About these data: all values are estimated by a machine-learned model of the named method and are neither calculated nor measured. Some random noise has been added.

The predicted relaxed separation work for the Sn(100)/ZrSiO4(100) boundary decorated with Cl at 11.4 atoms per nm² (remark: not checked against measurements), using ML-predicted DFT (r2SCAN), is 0.1 J/m^2.
In ML-predicted r²SCAN+rVV10, the work of separation (relaxed separated slabs minus the joined interface, per unit area, with the impurity on its preferred side) associated with the CuAu(101)/TaC(001) junction incorporating P at an areal density of 3.8 nm^-2 (remark: this method has passed no lab check, and failed one on pairs that react) is 1.6 J/m^2.
If ML-predicted hybrid DFT (HSE06) is used for the W_{Zn}–Li_{i} center in zinc-blende SeZn (F-43m, no. 216), the resulting binding energy (positive if they attract) (between neutral defects) is 0.9 eV.
The ML-predicted DFT (r2SCAN) relaxed separation energy per unit area for a layer of Rh(001) on a substrate of ZnAl2O4(001) with Cl at 1/3 monolayer coverage sandwiched between them (remark: not checked against measurements) is 0.0 J/m^2.
ML-predicted hybrid DFT (HSE06) Eb (neutral defects, energy cost of separating the pair) for a Na_Si-Sc_i pair in ZrSiO4 (#141): about 9.5 eV.
[ML-predicted DFT (r2SCAN)] The interface segregation energy (referenced to the dopant inside the semiconductor, negative if the best interface site attracts it) for the Pt/Si(001) interface with the Ni interstitial (remark: an idealized interface) is -1.2 eV.
For the minimum segregation energy (interface minus semiconductor interior, at the most favourable site) of a single F interstitial at an interface site in the Mg/Si(110) stack (remark: an idealized interface), ML-predicted DFT (r2SCAN) yields -3.29 eV.
